{"compound": "trigonal ordered WSe1.5S0.5", "space_group": "P3m1", "system": "interstitial Se (Se_i), in the growth limit that most favours this defect", "method": "ML-r2SCAN+rVV10 with HSE06 band edges", "remark": "further charges may be stable", "midgap formation energy [eV]": 3.91}
{"compound": "triclinic MgMoO4·H2O", "space_group": "P-1", "system": "N substitutional on O (N_O), in the growth limit that most favours this defect", "method": "ML-r2SCAN with HSE06 band edges", "remark": "further charges may be stable", "midgap formation energy [eV]": 3.57}
{"compound": "SiBCP", "space_group": "P3m1", "system": "interstitial F", "method": "an ML model of the study of a defect (r2SCAN, against HSE06's band edges)", "remark": "further charges may be stable", "ΔHf of the defect at EF = E_VBM + Eg/2 in its most favorable growth limit [eV]": 4.76}
{"compound": "KTcO4", "space_group": "I41/a", "system": "interstitial Br, in the growth that favours it most", "method": "ML-r2SCAN with HSE06 band edges", "remark": "further charges may be stable", "midgap formation energy [eV]": 2.68}